Surrogate-model predictions

formula  space group  case  method  remark  result
monoclinic hafnia  -  complex of W replacing Hf and Ta replacing Hf  ML-estimated HSE06  shallow levels aren't counted  (2+/+) thermodynamic transition level above the valence band edge 3.28 eV
β-gallium(III) oxide  No. 12  complex of Y replacing Ga and Mg replacing Ga  surrogate HSE06  -  complex binding energy for Mg_Ga⁺ + Y_Ga⁰ ⇌ (Mg_Ga–Y_Ga)⁺ (positive means attraction) 0.24 eV
aluminum nitride  -  complex of a N self-interstitial and As replacing N  ML-estimated HSE06  -  complex binding energy for neutral defects (positive means attraction) 0.61 eV
monoclinic zirconium dioxide  No. 14  complex of a N interstitial defect and Sr replacing Zr  estimated HSE06  shallow levels aren't counted  (-/3-) thermodynamic transition level below the conduction band edge 2.15 eV